* Cs2CeCrIn2F14 [Pbcn]: ML-r²SCAN+U modulus of rigidity (G) 19.7 GPa
* Ba4SrCu3Ni4 [P4/mmm]: ML-r²SCAN+rVV10 modulus of rigidity (G) 11.6 GPa
* CsHf2N3 [P-3m1, No. 164]: ML-r²SCAN modulus of rigidity (G) 82 GPa
* TiSnIn [Fddd, No. 70]: ML-r²SCAN modulus of rigidity (G) 46.8 GPa
* Li3Mn6S4O8 [P1]: ML-r²SCAN+U modulus of rigidity (G) 25.2 GPa
* Zr22Zn19In4Ga5Ni8 [C2, No. 5]: ML-r²SCAN modulus of rigidity (G) 63 GPa
* Zr2S [P4/nmm, No. 129]: ML-r²SCAN+rVV10 modulus of rigidity (G) 58 GPa
* Ca2BeRh4Al3 [P-4m2, No. 115]: ML-r²SCAN modulus of rigidity (G) 37.2 GPa